Task: estimate the ML-r2SCAN+U result for CoV(PO4)2F2 [P-1] (at a temperature of 300 K).
Answer: phonon frequency at which cumulative κ_lat reaches 50% of the total 75 1/cm

Q: What does ML-r2SCAN meta-GGA give for BaAgBr5 [Immm] (at a temperature of 300 K)?
A: The phonon frequency at which cumulative κ_lat reaches 50% of the total is 29 1/cm.

Task: estimate the ML-r2SCAN meta-GGA result for CaSmZnO3Cl [P4/nmm] (at a temperature of 300 K).
Answer: phonon frequency at which cumulative κ_lat reaches 50% of the total 70 1/cm

Task: estimate the ML-r2SCAN meta-GGA result for CsAg2Zn6(BO3)5 [C2] (at a temperature of 300 K).
Answer: phonon frequency at which cumulative κ_lat reaches 50% of the total 40 1/cm

Task: estimate the ML-r2SCAN meta-GGA result for Cd2Si3O8 [C2/m] (at a temperature of 300 K).
Answer: phonon frequency at which cumulative κ_lat reaches 50% of the total 72 1/cm

Task: estimate the ML-r2SCAN meta-GGA result for Mg2HfSnN4 [Cmc2_1] (at a temperature of 300 K).
Answer: phonon frequency at which cumulative κ_lat reaches 50% of the total 67 1/cm

Q: What does ML-r2SCAN meta-GGA give for ReSbS [P2_1/c] (at a temperature of 300 K)?
A: The phonon frequency at which cumulative κ_lat reaches 50% of the total is 61 1/cm.

Q: What does ML-r2SCAN meta-GGA give for YNbSe4 [C2/c] (at a temperature of 300 K)?
A: The phonon frequency at which cumulative κ_lat reaches 50% of the total is 35 1/cm.

Task: estimate the ML-r2SCAN+U result for Mg3Mn2Fe3S10 [Cmcm] (at a temperature of 300 K).
Answer: phonon frequency at which cumulative κ_lat reaches 50% of the total 44 1/cm

Task: estimate the ML-r2SCAN meta-GGA result for Ti3O3N2 [Cmc21] (at 300 K).
Answer: phonon frequency at which cumulative κ_lat reaches 50% of the total 76 1/cm

Task: estimate the ML-r2SCAN meta-GGA result for BeP4 [C2/c] (at 300 K).
Answer: phonon frequency at which cumulative κ_lat reaches 50% of the total 100 1/cm

Q: What does ML-r2SCAN+U+rVV10 give for RbTlUCl6 [P21212] (at 300 K)?
A: The phonon frequency at which cumulative κ_lat reaches 50% of the total is 19 1/cm.

Task: estimate the ML-r2SCAN meta-GGA result for K2Mn3S4 [P2/c] (at a temperature of 300 K).
Answer: phonon frequency at which cumulative κ_lat reaches 50% of the total 41 1/cm

Task: estimate the ML-r2SCAN+rVV10 result for Sr2BeAsN [P2_1/m] (at a temperature of 300 K).
Answer: phonon frequency at which cumulative κ_lat reaches 50% of the total 58 1/cm

Task: estimate the ML-r2SCAN+U result for Ba2MnPtO6 [P-3m1] (at 300 K).
Answer: phonon frequency at which cumulative κ_lat reaches 50% of the total 90 1/cm

Task: estimate the ML-r2SCAN meta-GGA result for Na10CuAgTe2O4 [P4/mmm] (at a temperature of 300 K).
Answer: phonon frequency at which cumulative κ_lat reaches 50% of the total 43 1/cm

Q: What does ML-r2SCAN meta-GGA give for Tb2Zn2SbAsO2 [P4mm] (at 300 K)?
A: The phonon frequency at which cumulative κ_lat reaches 50% of the total is 55 1/cm.

Q: What does ML-r2SCAN+U give for Sr4CoRe2O12 [R-3m] (at a temperature of 300 K)?
A: The phonon frequency at which cumulative κ_lat reaches 50% of the total is 71 1/cm.

Task: estimate the ML-r2SCAN meta-GGA result for SrPd2O3 [R-3m] (at a temperature of 300 K).
Answer: phonon frequency at which cumulative κ_lat reaches 50% of the total 69 1/cm

Q: What does ML-r2SCAN+rVV10 give for InGaAg2GeSeO4 [P1] (at a temperature of 300 K)?
A: The phonon frequency at which cumulative κ_lat reaches 50% of the total is 39 1/cm.

Task: estimate the ML-r2SCAN meta-GGA result for La3Si6N11 [P4bm] (at a temperature of 300 K).
Answer: phonon frequency at which cumulative κ_lat reaches 50% of the total 59 1/cm

Task: estimate the ML-r2SCAN meta-GGA result for BaNi3(CO3)4 [R32] (at a temperature of 300 K).
Answer: phonon frequency at which cumulative κ_lat reaches 50% of the total 69 1/cm

Task: estimate the ML-r2SCAN+rVV10 result for CaGa2Te4 [Cccm] (at a temperature of 300 K).
Answer: phonon frequency at which cumulative κ_lat reaches 50% of the total 34 1/cm

Task: estimate the ML-r2SCAN meta-GGA result for ErWN3 [R3c] (at a temperature of 300 K).
Answer: phonon frequency at which cumulative κ_lat reaches 50% of the total 64 1/cm

Task: estimate the ML-r2SCAN+U result for Tb2NiPtO6 [P2_1/c] (at a temperature of 300 K).
Answer: phonon frequency at which cumulative κ_lat reaches 50% of the total 56 1/cm

Q: What does ML-r2SCAN+rVV10 give for CsKThBr6 [P-31c] (at a temperature of 300 K)?
A: The phonon frequency at which cumulative κ_lat reaches 50% of the total is 18 1/cm.

Task: estimate the ML-r2SCAN meta-GGA result for YN (yttrium nitride) [Fm-3m] (at a temperature of 300 K).
Answer: phonon frequency at which cumulative κ_lat reaches 50% of the total 127 1/cm

Task: estimate the ML-r2SCAN meta-GGA result for CaHfS3 [Pnma] (at 300 K).
Answer: phonon frequency at which cumulative κ_lat reaches 50% of the total 45 1/cm

Task: estimate the ML-r2SCAN meta-GGA result for Y2LuAl4InO12 [P-1] (at a temperature of 300 K).
Answer: phonon frequency at which cumulative κ_lat reaches 50% of the total 63 1/cm

Task: estimate the ML-r2SCAN meta-GGA result for Ba3WO6 (tribarium tungstate) [P1] (at a temperature of 300 K).
Answer: phonon frequency at which cumulative κ_lat reaches 50% of the total 35 1/cm

Q: What does ML-r2SCAN meta-GGA give for Ba2Nb2Si2Te3Se6 [Cc] (at a temperature of 300 K)?
A: The phonon frequency at which cumulative κ_lat reaches 50% of the total is 24 1/cm.

Task: estimate the ML-r2SCAN meta-GGA result for Ga11O15N [P1] (at a temperature of 300 K).
Answer: phonon frequency at which cumulative κ_lat reaches 50% of the total 66 1/cm